perovskite CaSnO3(001)/Sr2In2O5(100)
functional: ML-r2SCAN+rVV10 with HSE06 band edges
band offset VBM(CaSnO3) − VBM(Sr2In2O5): -2.28 eV

trigonal Si3N4(10-10)/CuRhO2(10-14)
functional: ML-r2SCAN+rVV10 with HSE06 band edges
band offset VBM(Si3N4) − VBM(CuRhO2): -0.40 eV

I-42m Cu2ZnGeS4(110) on I4/m Ga2Te5(101), fit 2
functional: ML-r2SCAN+rVV10 with HSE06 band edges
band offset VBM(Cu2ZnGeS4) − VBM(Ga2Te5): -0.25 eV

PbSe(100)/Nd2O2S(0001), lattice match 2
functional: ML-r2SCAN+rVV10 with HSE06 band edges
remark: 4f levels left out
band offset VBM(PbSe) − VBM(Nd2O2S): 1.51 eV

I4/mmm Ba2HfS4(001) on P42/nmc ZrO2(001)
functional: ML-r2SCAN+rVV10 with HSE06 band edges
band offset VBM(Ba2HfS4) − VBM(ZrO2): 2.40 eV

BaTiSi3O9(0001)/ZnO(0001)A
functional: ML-r2SCAN+rVV10 with HSE06 band edges
band offset VBM(BaTiSi3O9) − VBM(ZnO): -0.85 eV

Sr2In2O5(100)/Si(110), lattice match 2
functional: ML-r2SCAN+rVV10 with HSE06 band edges
band offset VBM(Sr2In2O5) − VBM(Si): -1.13 eV

SrBiO3(10-1)/GaAs(110), lattice match 2
functional: ML-r2SCAN+rVV10 with HSE06 band edges
band offset VBM(SrBiO3) − VBM(GaAs): -0.70 eV